Estimates from a network trained on simulations for real and hypothetical materials.

With ML-DFT (r2SCAN), we obtain for trigonal SrMgSn2Sc2 intermetallic in P-3m1 an energy of formation of -0.57 eV/atom.
With ML-DFT (r2SCAN), we obtain for cubic rhenium tungsten sulfide (ReW7S56) in Im-3m an energy of formation of -0.23 eV/atom.